Estimates for ideal, clean interfaces

Crystal & Functional & Remark & Ideal work of separation [J/m^2] \\
\hline
Fd-3m Bi2Ru2O7(110) on R-3 Mo3Te4(01-12) & estimated r2SCAN+rVV10 & - & 0.93 \\
Ti2AlC(0001) [P6_3/mmc] on a NbIr(101) [P4/mmm] substrate & estimated r2SCAN+rVV10 & - & 4.76 \\
MoGe2(100) [Pnma] on a Cu2ZnGeTe4(001) [I-4] substrate & estimated r2SCAN+rVV10 & this method failed a lab check: work of separation & 1.43 \\
Cmcm VB(010) on I-4m2 KGa3(112) & estimated r2SCAN+rVV10 & this method failed a lab check: work of separation & 2.76 \\